BaSrCaLaAu (P4/mbm); ML-r2SCAN; Drude plasma frequency: 2.05 eV